ML-DFT-r2SCAN gives the Ni5Ir4(102) surface [I4/mmm] a work function φ of 4.98 eV.